A fitted model's guesses (not first-principles results).

Li2MgSi (lithium magnesium silicide) (P-43m), point defect Al_Si by ML-HSE (remark: further charges may be stable) -> (0/-) thermodynamic transition level above the valence band edge 0.02 eV
Im-3m Na(100) on Cm AlGa3N4(010) [wurtzite (11-20)] by ML-r2SCAN+rVV10 (remark: this method failed a lab check) -> separation work 0.93 J/m²
CaI2 (calcium iodide) (Pnma), (101)-oriented surface, from the bulk band edges by ML-r²SCAN -> ionization potential 6.86 eV
PtScAg2 (Fm-3m), (210) surface by ML-r²SCAN -> electron work function 3.95 eV
SnBe2SiN4 (P2_1) by ML-HSE -> estimated bandgap 4.21 eV
cubic ZrC(100)/cubic KMgF3(100) stack by ML-r2SCAN+rVV10 with HSE06 band edges (remark: this method failed a lab check) -> n-type barrier height 3.65 eV
a-SiO2-Ta2O5-SrO (27.4 mol% Ta2O5 and 7.6 mol% SrO, balance SiO2) by ML-HSE (remark: a learned potential made the glass) -> estimated band gap E_g including band-tail states 5.04 eV
P-3m1 MgBr2(0001) on R-3c Al2O3(0001), fit 2 by ML-r2SCAN+rVV10 (remark: this method failed a lab check) -> separation work 0.32 J/m²
intermetallic BaCaMgIn (100) surface (F-43m) by ML-RPBE -> E_ads(N) from RPBE -0.70 eV
intermetallic Zn4In (C2/m) by ML-r²SCAN -> formation energy 0.07 eV per atom
a-In2O3-Al2O3-ZnO (21.5 mol% Al2O3 and 13.1 mol% ZnO, balance In2O3) by ML-r²SCAN (remark: a learned potential made the glass) -> ε(0) 14.3
intermetallic AcInSn (P6_3mc) by ML-r2SCAN+rVV10 -> estimated bandgap 0.00 eV
Mo4O7 (I41md) by ML-r2SCAN+U -> elastic shear modulus 92 GPa
Ho2Mg3Hg9Te15 (holmium magnesium mercury telluride) (Immm), point defect Rh_Mg by ML-r2SCAN+rVV10 with HSE06 band edges (remark: further charges may be stable; 4f levels left out) -> (+/0) thermodynamic transition level above the valence band edge 0.27 eV
amorphous Ge11S9Sb65Se15 by ML-HSE (remark: a learned potential made the glass) -> estimated electronic band gap ignoring tail states 1.29 eV
bilayer ZrTe by ML-r2SCAN+rVV10 (remark: this method failed a lab check) -> interfacial work of separation 0.493 J/m²